ML-DFT-r2SCAN predicts that MgCdSe2 (P3m1) has a m_e* of 0.166 m_e.

ML-r²SCAN+rVV10 gives InGeTaS5 (P-1, No. 2) a m_e* of 0.50 m_e.

ML-DFT-r2SCAN gives Ca3Mg2Cu2As4 (P-3m1, No. 164) a m_e* of 0.63 m_e.

ML-r²SCAN+rVV10 predicts that Tl3AlCl6 (Cmc21, No. 36) has a m_e* of 0.95 m_e.

ML-r²SCAN+U predicts that YCuOBr2 (P4/nmm) has a m_e* of 0.42 m_e.

ML-r²SCAN+rVV10 predicts that Mg2PbSe3O (Pca21, No. 29) has a m_e* of 0.249 m_e.

ML-r²SCAN+rVV10 predicts that HgI (I4/mmm) has a m_e* of 0.32 m_e.

ML-r²SCAN+U+rVV10 gives NiSn2F6 (P-3, No. 147) a m_e* of 3.6 m_e.

ML-r²SCAN+rVV10 predicts that Cs3Sc3PuS8 (R-3m, No. 166) has a m_e* of 7.4 m_e.

ML-DFT-r2SCAN predicts that LiBiHfS4 (Imma, No. 74) has a m_e* of 0.57 m_e.

ML-r²SCAN+rVV10 gives C28H30O2S2 (P-1, No. 2) a m_e* of 4.4 m_e.

ML-r²SCAN+rVV10 gives Zn2Cd9SnSe7S5 (P2/c, No. 13) a m_e* of 0.212 m_e.